Learned estimates of DFT results for known or invented materials

At the ML-r2SCAN level, Nb3Ir on Si(110) shows an interfacial energy σ of 0.4 J m⁻².
At the ML-r2SCAN level, the BaSi–BeTe (001) interface shows an interfacial energy σ of -1.1 J m⁻².
According to ML-r2SCAN, the TiAl2–AlGaN2 (10-10) interface has an interfacial energy σ of 0.8 J m⁻².
According to ML-r2SCAN, ScGa2 on GaP(001) has an interfacial energy σ of 0.4 J m⁻².
At the ML-r2SCAN level, the ZrGe2–CdZnTe2 (001) interface shows an interfacial energy σ of 0.2 J m⁻².
According to ML-r2SCAN, the PdPb2–BeTe (001) interface has an interfacial energy σ of 0.4 J m⁻².
According to ML-r2SCAN, the NbPtSi–Si (001) interface has an interfacial energy σ of 1.1 J m⁻².
At the ML-r2SCAN level, the TaIr3–GaAs (001) interface shows an interfacial energy σ of 1.4 J m⁻².
At the ML-r2SCAN level, the ScCu–Si (111) interface, with Li segregation shows an interfacial energy σ of -0.4 J m⁻².
According to ML-r2SCAN, the Y2C–BP (110) interface has an interfacial energy σ of -0.3 J m⁻².
At the ML-r2SCAN level, the ZrGa2–GaAs (001) interface shows an interfacial energy σ of 0.7 J m⁻².
At the ML-r2SCAN level, CoAl on α-Ga2O3(0001) shows an interfacial energy σ of -1.8 J m⁻².